1. Ag₂Au₄YCa [P6̄m2]: ML-r2SCAN C11 134 GPa
2. Ba4CuRe2O12 [R3m]: ML-r2SCAN E_coh 5.66 eV per atom